Estimates from a network trained on simulations (not first-principles results)

* V2Ba2O7 in P-1: ML-r²SCAN+U bulk modulus K 54 GPa